# Neural-network predictions (not simulated directly)

At the ML-r2SCAN+rVV10 level, BaNaP2 (Amm2) shows a product of resistivity and electron mean free path along the least favourable axis of 227 ×10⁻¹⁶ Ω m². According to ML-r2SCAN+rVV10, a neutral Au vacancy in Au2PbHgTeSe3 (Cm) has a change in total supercell magnetisation on introducing a vacancy of 0.00 μB. At the ML-r²SCAN level, Cr6GaCoGe (P1) shows a slope of ln(magnetic moment) vs. ln(volume) of 1.8. According to ML-r²SCAN, Zn8B5N10Br (Imma) has a spacing of the two lowest CBs of 1.3 eV. According to ML-r²SCAN, CuHg2AlS4 (I-42m) has a maximum longitudinal piezoelectric voltage coefficient of 68 mV m/N. At the ML-r²SCAN level, Si4CuC2 (Cmcm) shows a L* of 66. According to ML-r2SCAN+rVV10, Fe3Pd8 (C2/m) has an absolute DOS spin polarization at EF of 56 %. At the ML-r2SCAN with spin–orbit coupling level, NaMgI3 (Cmmm) shows a magnitude of the conduction-band spin splitting of 0 meV.